crystal & space group & theory & conduction-band effective mass [mₑ] \\
\hline
AgGaTeSe & I2$_1$2$_1$2$_1$ & ML-r2SCAN & 0.095 \\
AgHgTeCl & Pbam & ML-r2SCAN & 0.29 \\
Cs2LiInBr6 & Fm-3m & ML-r2SCAN+rVV10 & 0.38 \\
barium metavanadate & Pbca & ML-r2SCAN & 5.9 \\